Surrogate-model predictions

antifluorite Ir2P(111) deposited on tetragonal Bi2O2Te(112) by surrogate r²SCAN+rVV10 (remark: this method failed a lab check: work of separation) → separation work 1.46 J/m2
I4/mmm La2O2Te(101) on Cmc21 Cs2Se3(110) by surrogate r²SCAN+rVV10 → separation work 0.53 J/m2
Sr(111) on top of Re-terminated ReB2(0001) by surrogate r²SCAN+rVV10 (remark: this method has passed no lab check, and failed one on pairs that react) → ideal work of separation (W_sep) 2.03 J/m2
cubic ScAl3(110) deposited on cubic FeCo(110) by surrogate r²SCAN+rVV10 → separation work 3.65 J/m2
Ni(001) on Ta2Si(112) (CuAl2 structure) by surrogate r²SCAN+rVV10 (remark: this method has passed no lab check, and failed one on pairs that react) → ideal work of separation (W_sep) 4.79 J/m2
P63/mmc Co(10-10) on P6/mmm LaCu2(10-11) by surrogate r²SCAN+rVV10 → separation work 3.32 J/m2
Fe(110) on top of VC(001) by surrogate r²SCAN+rVV10 (remark: this method has passed no lab check, and failed one on pairs that react) → ideal work of separation (W_sep) 3.73 J/m2
cubic YB12(100) deposited on MoSi2-type TaNi2(110) by surrogate r²SCAN+rVV10 → separation work 4.44 J/m2
Fm-3m Au(100) on Fm-3m Th(100) by surrogate r²SCAN+rVV10 → separation work 3.25 J/m2
Fm-3m Al(111) on Fm-3m K2PdCl6(110) by surrogate r²SCAN+rVV10 (remark: this method failed a lab check: work of separation) → separation work 1.25 J/m2
cubic SrHg(100) deposited on fluorite-type PtIn2(111) by surrogate r²SCAN+rVV10 → separation work 1.74 J/m2
B2 TbMg(110) deposited on tetragonal Rb2HgO2(110) by surrogate r²SCAN+rVV10 (remark: this method failed a lab check: work of separation) → separation work 2.05 J/m2
cubic VN(100) deposited on orthorhombic CaCl2(110) by surrogate r²SCAN+rVV10 (remark: this method failed a lab check: work of separation) → separation work 0.42 J/m2
tetragonal ZnSiAs2(100) deposited on trigonal Rb2PtC2(10-10) by surrogate r²SCAN+rVV10 → separation work 0.31 J/m2
tetragonal TaMoN(001) deposited on ferroelectric orthorhombic HfO2(110) by surrogate r²SCAN+rVV10 (remark: this method failed a lab check: work of separation) → separation work 1.68 J/m2
orthorhombic MgSiN2(100) deposited on orthorhombic AlGaN2(010) [wurtzite (10-10)] by surrogate r²SCAN+rVV10 → separation work 4.13 J/m2
Rh(111) on top of LaScO3(100) by surrogate r²SCAN+rVV10 (remark: this method failed a lab check: a work of adhesion's change between two substrates) → ideal work of separation (W_sep) 1.64 J/m2
α2-Ti3Al(10-10) deposited on hexagonal Hf(10-11) by surrogate r²SCAN+rVV10 → separation work 4 J/m2
CuZn(110) on top of Nb-terminated Nb2AlC(0001) by surrogate r²SCAN+rVV10 (remark: this method has passed no lab check, and failed one on pairs that react) → ideal work of separation (W_sep) 4 J/m2
hexagonal MgB2(0001) deposited on trigonal La2O2S(0001) by surrogate r²SCAN+rVV10 (remark: this method failed a lab check: work of separation) → separation work 1.39 J/m2
cubic Sr3SnO(100) deposited on monoclinic HfSe3(001) by surrogate r²SCAN+rVV10 (remark: this method failed a lab check: work of separation) → separation work 1.61 J/m2
P6/mmm CoSn(10-10) on P63/mmc La(0001) by surrogate r²SCAN+rVV10 → separation work 2.93 J/m2
hexagonal WC(10-10) deposited on orthorhombic Ca2SiO4(100) by surrogate r²SCAN+rVV10 (remark: this method failed a lab check: work of separation) → separation work 0.65 J/m2
trirutile MgSb2O6(001) deposited on orthorhombic SrSi6N8(100) by surrogate r²SCAN+rVV10 → separation work 3.91 J/m2
cubic TaN(100) deposited on orthorhombic ScGe2(010) by surrogate r²SCAN+rVV10 → separation work 2.67 J/m2